Values estimated by a neural network for possibly hypothetical materials (not simulated directly)

ML-r2SCAN predicts that Mn3GeTe2 (P2, No. 3) has a vibrational Helmholtz energy A_vib at 50 K of 23.4 meV per atom.
ML-r2SCAN+rVV10 predicts that MnCr2VTe6 (R3, No. 146) has a V/N of 25.1 Å³ per atom.
ML-r2SCAN gives Hf3Nb3Co8GeIr5 (P3m1, No. 156) a largest principal plasma frequency of 1.74 eV.
ML-r2SCAN predicts that Sc3Ir2Cu (Cmmm, No. 65) has an average interband contribution to Im(ε) in the 800–2500 nm range of 37.6.
ML-r2SCAN gives KBH4 (Pnma, No. 62) a density of 1.35 g/cm³.
ML-r2SCAN predicts that Hf2InN (P63/mmc, No. 194) has a second-order elastic constant C12 of 79 GPa.
ML-r2SCAN+rVV10 shifted to the HSE06 gap gives Cs6AuH3F2 (C2/m, No. 12) a direct absorption onset at α = 1 μm⁻¹ of 3.12 eV.
ML-r2SCAN predicts that SrPdPtGe2 (P4/nmm) has an imaginary dielectric function ε2(633 nm) of 12.1.
ML-HSE06 predicts that RbMnAs (P4/nmm, No. 129) has an αe of 11.8 Å³ per formula unit.
ML-DD-RSH-CAM predicts that a lithium substitutional on calcium in CaGeO3 (P-1, No. 2) (remark: further charges may be stable) has a (0/1−) acceptor level below the conduction band of 4.40 eV.
ML-r2SCAN gives La6Zn5In6Ga4Ni (Cm) a hydrostatic bulk modulus of 64 GPa.
ML-r2SCAN gives CrSi4 (Immm) an imaginary dielectric function ε2 (interband only) at 0.5 eV of 14.7.
ML-r2SCAN+rVV10 shifted to the HSE06 gap gives Sb6O13(SeO3)2 (P63/m, No. 176) a double refraction for 589 nm light of 0.044.
ML-r2SCAN predicts that Sr4Y2AlS5 (P21/m) has an unscreened Drude plasma energy of 1.72 eV.
ML-r2SCAN+rVV10 predicts that Ca2Pd3TeSb4 (P-4m2) has a reflectance dip wavelength of 484 nm.
ML-r2SCAN + SOC predicts that NaNO3 (R3m) has a r2SCAN+SOC band gap of 3.54 eV.